Estimates for ideal, clean interfaces

* B2 ErMg(100) on hexagonal La(0001): ML-predicted r2SCAN+rVV10 work of interfacial separation 1.9 J m-2
* Fm-3m Rh(110) on C2/m Zn2V2O7(110): ML-predicted r2SCAN+rVV10 (remark: this method failed a lab check: work of separation) work of interfacial separation 1.5 J m-2
* orthorhombic HfSi2(010) on tetragonal SnF4(001): ML-predicted r2SCAN+rVV10 (remark: this method failed a lab check: work of separation) work of interfacial separation 2.4 J m-2
* cubic ZrN(100) on fcc Pb(100): ML-predicted r2SCAN+rVV10 work of interfacial separation 1.2 J m-2
* Cmcm V2B3(010) on F-43m TiPtSn(110): ML-predicted r2SCAN+rVV10 (remark: this method failed a lab check: work of separation) work of interfacial separation 3.8 J m-2
* P63/mmc Ti2GaC(0001) on I41/amd SrCu2O2(100): ML-predicted r2SCAN+rVV10 (remark: this method failed a lab check: work of separation) work of interfacial separation 2.8 J m-2
* trigonal TiSe2(0001) on WC-type ZrTe(10-11): ML-predicted r2SCAN+rVV10 work of interfacial separation 1.4 J m-2
* I4/mcm KInTe2(211) on P63/mmc InSe(0001): ML-predicted r2SCAN+rVV10 work of interfacial separation 0.2 J m-2
* Pt3Sn(111) on VC(001) (rock salt structure): ML-predicted r2SCAN+rVV10 (remark: this method has passed no lab check, and failed one on pairs that react) work of separation (WoS) 2.1 J m-2
* ZrSi2-type HfGe2(010) on cubic Xe(111): ML-predicted r2SCAN+rVV10 (remark: this method failed a lab check: work of separation) work of interfacial separation 0.3 J m-2
* C15 ZrW2(111) on cubic YMg(110): ML-predicted r2SCAN+rVV10 work of interfacial separation 3.5 J m-2
* L12 NbRh3(110) on oP10-CrB4(100): ML-predicted r2SCAN+rVV10 work of interfacial separation 5.4 J m-2
* AlB2-type YbSi2(11-20) on hexagonal Hf5Al3N(0001): ML-predicted r2SCAN+rVV10 work of interfacial separation 3 J m-2
* Pmmn Ag3Sn(100) on Pm-3m CoGa(110): ML-predicted r2SCAN+rVV10 work of interfacial separation 2.1 J m-2
* Pbcn Mo2C(010) on Fm-3m Co(111): ML-predicted r2SCAN+rVV10 work of interfacial separation 4.4 J m-2
* cubic HfRu(110) on marcasite-type OsSb2(010): ML-predicted r2SCAN+rVV10 (remark: this method failed a lab check: work of separation) work of interfacial separation 2.5 J m-2
* cubic Ir(111) on orthorhombic Pd3S(111): ML-predicted r2SCAN+rVV10 work of interfacial separation 3.5 J m-2
* Fm-3m Pb(111) on Cmcm CaSO4(100): ML-predicted r2SCAN+rVV10 (remark: this method failed a lab check: work of separation) work of interfacial separation 0.3 J m-2
* B2 PrMg(110) on rhombohedral Ga2O3(01-12): ML-predicted r2SCAN+rVV10 (remark: this method failed a lab check: work of separation) work of interfacial separation 2.4 J m-2
* hexagonal MoN(11-20) on cubic AlP(110): ML-predicted r2SCAN+rVV10 (remark: this method failed a lab check: work of separation) work of interfacial separation 2 J m-2
* Pt3Sn(111) on GeO2(101) (rutile structure): ML-predicted r2SCAN+rVV10 (remark: this method failed a lab check: a work of adhesion's change between two substrates) work of separation (WoS) 1.4 J m-2
* Pm-3m NdZn(110) on P-3m1 TiTe2(0001): ML-predicted r2SCAN+rVV10 work of interfacial separation 1.4 J m-2
* rhombohedral Bi4Se3(0001) on hexagonal Cr2AlC(0001): ML-predicted r2SCAN+rVV10 work of interfacial separation 2.6 J m-2
* tetragonal ZrH2(101) on cubic MgS(100): ML-predicted r2SCAN+rVV10 (remark: this method failed a lab check: work of separation) work of interfacial separation 0.7 J m-2
* delafossite PtCoO2(0001) on antiperovskite Sr3BiN(110): ML-predicted r2SCAN+rVV10 (remark: this method failed a lab check: work of separation) work of interfacial separation 2.9 J m-2
* cubic YZn(111) on hexagonal AlB2(0001): ML-predicted r2SCAN+rVV10 work of interfacial separation 3.5 J m-2
* Na(110) on MgF2(101) (rutile structure): ML-predicted r2SCAN+rVV10 (remark: this method failed a lab check: a work of adhesion's change between two substrates) work of separation (WoS) 0.4 J m-2
* zinc-blende ZnTe(100) on trigonal Rb2PtC2(10-10): ML-predicted r2SCAN+rVV10 work of interfacial separation 0.4 J m-2
* zinc-blende ZnTe(110) on tetragonal Ba3In2O6(001): ML-predicted r2SCAN+rVV10 work of interfacial separation 0.5 J m-2
* rock-salt HoAs(100) on L12 HfIr3(100): ML-predicted r2SCAN+rVV10 work of interfacial separation 3.8 J m-2
* cubic MgAg(110) on orthorhombic P(010): ML-predicted r2SCAN+rVV10 (remark: this method failed a lab check: work of separation) work of interfacial separation 1 J m-2
* hexagonal MnAs(10-10) on hexagonal Ho(10-10): ML-predicted r2SCAN+rVV10 work of interfacial separation 3.1 J m-2